Neural-network predictions for known or invented materials (not first-principles results)

Q: What does ML-r²SCAN give for the (101) BaZrP2O8 surface (C2/m, no. 12)?
A: The predicted surface bandgap Eg is 4.21 eV.

Task: estimate the ML-r²SCAN result for the (130) surface of Ba2TaN3 (C2/c).
Answer: predicted surface bandgap Eg 1.48 eV